tetragonal GaRhFe [P4/nmm, no. 129]
functional: ML-r²SCAN
plasma frequency ωp: 4.5 eV

monoclinic ZnAuPtBa2 [P2_1/m, no. 11]
functional: ML-r²SCAN
plasma frequency ωp: 2.6 eV

Al10Zn5Ag9 [P-1]
functional: ML-r²SCAN
plasma frequency ωp: 5.7 eV

tetragonal RuNiBaGe2 [I-4m2, no. 119]
functional: ML-r²SCAN
plasma frequency ωp: 3.3 eV